Surrogate-model predictions

Q: What does ML-predicted r²SCAN give for P migration by the vacancy mechanism in Al2O3 [R-3c] (corundum, on Al's site, paired with a vacancy of Al, charge -1)?
A: The migration barrier is 2.72 eV.

Q: What does ML-estimated HSE give for S interstitial migration in yttrium aluminium garnet [Ia-3d, #230] (garnet, q=+2)?
A: The migration barrier is 1.28 eV.

Q: What does ML-estimated r²SCAN give for Ge interstitial migration in gallium monophosphide [F-43m, #216] (zinc-blende, q=+2)?
A: The migration barrier is 1.36 eV.

Task: estimate the surrogate r²SCAN result for diffusion of C-site Ge via C vacancies in titanium(IV) carbide [Fm-3m, #225] (rock-salt).
Answer: migration barrier 4.62 eV

Q: What does estimated r²SCAN give for Si migration by the interstitial mechanism in AlAs [F-43m] (zinc-blende, charge -2)?
A: The migration barrier is 0.98 eV.

Task: estimate the ML-predicted r²SCAN result for B interstitial migration in zirconium(IV) oxide [P2$_{1}$/c, #14] (monoclinic, q=+1).
Answer: migration barrier 1.23 eV

Task: estimate the estimated r²SCAN result for diffusion of Au-site Re via Au vacancies in gold [Fm-3m, #225] (fcc).
Answer: migration barrier 1.33 eV

Q: What does ML-r²SCAN give for F interstitial migration in elemental tantalum [Im-3m, #229] (bcc)?
A: The migration barrier is 0.81 eV.

Q: What does ML-estimated r²SCAN give for Si migration by the interstitial mechanism in ZnTe [F-43m] (zinc-blende, charge -2)?
A: The migration barrier is 0.73 eV.

Q: What does ML-predicted HSE give for Zr interstitial migration in yttrium oxide fluoride [R-3m, #166] (rhombohedral, q=+2)?
A: The migration barrier is 1.93 eV.

Task: estimate the surrogate r²SCAN result for diffusion of Si-site Zr via Si vacancies in titanium disilicide [Fddd, #70] (C54).
Answer: migration barrier 1.74 eV

Task: estimate the ML-estimated r²SCAN result for Ta interstitial migration in tungsten(IV) selenide [P6$_{3}$/mmc, #194] (bulk 2H, q=+2).
Answer: migration barrier 1.82 eV

Task: estimate the ML-predicted HSE result for Hf migration by the interstitial mechanism in BeO [P63mc] (wurtzite, charge +2).
Answer: migration barrier 1.87 eV

Q: What does estimated r²SCAN give for Ti interstitial migration in carborundum [P6$_{3}$mc, #186] (4H, q=0)?
A: The migration barrier is 2.64 eV.

Task: estimate the ML-estimated HSE result for Cr interstitial migration in ordered Hf$_{0.5}$Zr$_{0.5}$O$_{2}$ [Pc, #7] (ordered ferroelectric, q=+1).
Answer: migration barrier 2.21 eV

Q: What does surrogate r²SCAN give for W interstitial migration in indium monophosphide [F-43m, #216] (zinc-blende, q=0)?
A: The migration barrier is 1.15 eV.

Task: estimate the ML-HSE result for P migration by the interstitial mechanism in Ge [Fd-3m] (diamond-cubic, charge +1).
Answer: migration barrier 0.44 eV

Q: What does estimated HSE give for Au interstitial migration in titanium(IV) oxide [P4$_{2}$/mnm, #136] (rutile, q=+2)?
A: The migration barrier is 0.75 eV.

Q: What does estimated r²SCAN give for Sc migration by the interstitial mechanism in Si [Fd-3m] (diamond-cubic, charge +1)?
A: The migration barrier is 1.59 eV.

Task: estimate the ML-estimated r²SCAN result for Nb interstitial migration in hafnium(IV) silicate [I4$_{1}$/amd, #141] (zircon-type, q=+2).
Answer: migration barrier 0.53 eV

Q: What does estimated r²SCAN give for diffusion of Co-site O via Co vacancies in cobalt metal [P6$_{3}$/mmc, #194] (hcp)?
A: The migration barrier is 0.81 eV.

Task: estimate the ML-estimated r²SCAN result for Mo interstitial migration in zinc monoselenide [F-43m, #216] (zinc-blende, q=0).
Answer: migration barrier 1 eV

Task: estimate the surrogate r²SCAN result for diffusion of O-site Te via O vacancies in yttrium sesquioxide [Ia-3, #206] (bixbyite, q=0).
Answer: migration barrier 3.06 eV

Task: estimate the ML-estimated r²SCAN result for B interstitial migration in hafnium(IV) oxide [P2$_{1}$/c, #14] (monoclinic, q=-1).
Answer: migration barrier 1.8 eV